Properties predicted by machine learning (not simulated directly)

[ML-HSE06 with spin–orbit coupling] junction between InGaN (In content 6.25%) and AlGaN (Al content 87.5%) grown on GaN(10−10) (remark: this method failed a lab check): valence band offset ΔEv (positive if lower in the second layer) = 0.58 eV
[ML-HSE06 with spin–orbit coupling] junction between In0.4375Ga0.5625As0.875P0.125 and In0.125Al0.3125Ga0.5625As0.1875Sb0.8125 grown on GaAs0.5625Sb0.4375(001) (remark: this method failed a lab check): valence band offset ΔEv (positive if lower in the second layer) = -0.68 eV